Values estimated by a neural network for real and hypothetical materials:

[ML-r²SCAN+rVV10 shifted to the HSE06 gap] CsYSnBr6 (P312): refractive index at long wavelengths = 1.9
[ML-r²SCAN shifted to the HSE06 gap] Sr4CaMg2Cr2N10 (Cm, monoclinic): refractive index at long wavelengths = 2.6
[ML-r²SCAN+rVV10 shifted to the HSE06 gap] C4H5N3 (C2/c, monoclinic): refractive index at long wavelengths = 1.8
[ML-r²SCAN shifted to the HSE06 gap] Fe(PO3)3 (P63): refractive index at long wavelengths = 1.7
[ML-r²SCAN shifted to the HSE06 gap] orthorhombic antiperovskite Ba3SiO: refractive index at long wavelengths = 3.6
[ML-r²SCAN shifted to the HSE06 gap] CsNaW3O10 (R-3m, rhombohedral): refractive index at long wavelengths = 2.1
[ML-r²SCAN shifted to the HSE06 gap] LiGaOSe (P-4, tetragonal): refractive index at long wavelengths = 2.1
[ML-r²SCAN+rVV10 shifted to the HSE06 gap] K2RuONBr5 (P3m1, trigonal): refractive index at long wavelengths = 2.0
[ML-r²SCAN+U shifted to the HSE06 gap] Si7(AsO4)6 (P-1, triclinic): refractive index at long wavelengths = 1.7
[ML-r²SCAN+U shifted to the HSE06 gap] CsMnZrBr7 (Cmcm, orthorhombic): refractive index at long wavelengths = 1.9
[ML-r²SCAN+rVV10 shifted to the HSE06 gap] K3LaBi2S6 (C2/m, monoclinic): refractive index at long wavelengths = 2.5
[ML-r²SCAN shifted to the HSE06 gap] NaGdTiO4 (P4/nmm, tetragonal): refractive index at long wavelengths = 2.0